Values estimated by a neural network for real and hypothetical materials (not calculations)

When single-layer ZrS2 in contact with Bi (01-12) is calculated with ML-r2SCAN+rVV10 with HSE06 band edges (remark: this method failed a lab check), the Schottky barrier to the conduction band is 0.29 eV.
We ran ML-r2SCAN+rVV10 with HSE06 band edges on monolayer MoSSe (Se side down) on TaC(100) (remark: this method failed a lab check) and found that its Schottky barrier to the conduction band is 0.38 eV.
We ran ML-r2SCAN+rVV10 with HSE06 band edges on single-layer h-BN in contact with NiSi2 (110) (remark: this method failed a lab check) and found that its Schottky barrier to the conduction band is 3.38 eV.
We ran ML-r2SCAN+rVV10 with HSE06 band edges on single-layer BiOCl in contact with Y (10-10) (remark: this method failed a lab check) and found that its Schottky barrier to the conduction band is 0.42 eV.